Estimated by a model fitted to DFT

LaB6(111) on Ag(111) | surrogate r2SCAN+rVV10 | work of separation: 1.62 J/m²
Ir4Si5(001) on Al(111) | surrogate r2SCAN+rVV10 | work of separation: 2.75 J/m²